Surrogate-model predictions

{"formula": "C2/m TaTe2(20-1) on a P-3m1 MgCl2(0001) substrate", "xc": "surrogate r2SCAN+rVV10", "remark": "this method failed a lab check: work of separation", "work of separation [J/m²]": 0.22}
{"formula": "I-42m V3S(101) on a Cmc21 Ge2ON2(010) substrate", "xc": "surrogate r2SCAN+rVV10", "remark": "this method failed a lab check: work of separation", "work of separation [J/m²]": 3.5}